Estimated by a model fitted to DFT

According to ML-estimated r2SCAN+rVV10, cubic zirconium carbide (100) on an orthorhombic BaPd(010) substrate has a work of separation per unit area of 0.96 J m-2.